Estimates from a network trained on simulations for materials that may not exist (not simulated directly):

Calculations on niobium titanium germanide (NbTi6Ge4) (R-3m) with ML-r2SCAN yield a resistivity–mean free path product along the worst axis of 27 ×10⁻¹⁶ Ω m². Calculations on aluminum gallium arsenide (AlGa7As8) (F-43m) with ML-r2SCAN yield a binding energy of the hole polaron of 6 meV.